Machine-learning estimates, not calculations

Q: What does ML-DFT-HSE06 give for Li on Ga's site next to S on O's site in InGaZnO4 in P2/m (an ordered alloy) (remark: shallow levels aren't counted)?
A: The (+2/0) CTL above the VBM is 1.67 eV.

Q: What does surrogate DFT-HSE06 give for a defect pair of Ga on the S site and Se on the S site in 2H-S2W (remark: shallow levels aren't counted)?
A: The (+1/0) CTL above the VBM is 0.26 eV.

Q: What does estimated DFT-HSE06 give for a defect pair of C on the Hf site and Ni on the Hf site in monoclinic HfO2 in P21/c (remark: shallow levels aren't counted)?
A: The (+1/0) CTL above the VBM is 0.9 eV.

Q: What does estimated DFT-HSE06 give for a defect pair of antisite O on the Hf sublattice and Ta on the Hf site in monoclinic HfO4Zr in Pc (ordered arrangement of the alloy atoms) (remark: shallow levels aren't counted)?
A: The (+1/0) CTL above the VBM is 2.96 eV.